Ca2CoSn5 (Pmmm)
functional: ML-r2SCAN
electrical resistivity times electron mean free path (ρ·λ) for transport along the best axis: 17.9 ×10⁻¹⁶ Ω m²

Zr6MoSb2 (P-62m)
functional: ML-r2SCAN
electrical resistivity times electron mean free path (ρ·λ) for transport along the best axis: 16.6 ×10⁻¹⁶ Ω m²

Sc2Rh4SiSn (R-3m)
functional: ML-r2SCAN
electrical resistivity times electron mean free path (ρ·λ) for transport along the best axis: 12.8 ×10⁻¹⁶ Ω m²

Ca2Ga3Co2PPt6 (P-4m2)
functional: ML-r2SCAN
electrical resistivity times electron mean free path (ρ·λ) for transport along the best axis: 21.7 ×10⁻¹⁶ Ω m²

ordered Au2Ge0.5Sn2.5 (Immm)
functional: ML-r2SCAN
electrical resistivity times electron mean free path (ρ·λ) for transport along the best axis: 11.1 ×10⁻¹⁶ Ω m²

Co3Pt4C2S12 (Imma)
functional: ML-r2SCAN
electrical resistivity times electron mean free path (ρ·λ) for transport along the best axis: 49.4 ×10⁻¹⁶ Ω m²

SnSc3Pd4 (R-3m)
functional: ML-r2SCAN
electrical resistivity times electron mean free path (ρ·λ) for transport along the best axis: 15.6 ×10⁻¹⁶ Ω m²

Mg6Zr2Ga3CoPd12 (P4/mmm)
functional: ML-r2SCAN
electrical resistivity times electron mean free path (ρ·λ) for transport along the best axis: 13.2 ×10⁻¹⁶ Ω m²

MgNiGe (P4/nmm)
functional: ML-r2SCAN
electrical resistivity times electron mean free path (ρ·λ) for transport along the best axis: 8.9 ×10⁻¹⁶ Ω m²

Ca2Si3Sn3BiPt4 (P4/mmm)
functional: ML-r²SCAN+rVV10
electrical resistivity times electron mean free path (ρ·λ) for transport along the best axis: 15.9 ×10⁻¹⁶ Ω m²

Ca11Au4In9 (Cmmm)
functional: ML-r2SCAN
electrical resistivity times electron mean free path (ρ·λ) for transport along the best axis: 12.5 ×10⁻¹⁶ Ω m²

Mg6IrSb2 (P-62m)
functional: ML-r²SCAN+rVV10
electrical resistivity times electron mean free path (ρ·λ) for transport along the best axis: 16.0 ×10⁻¹⁶ Ω m²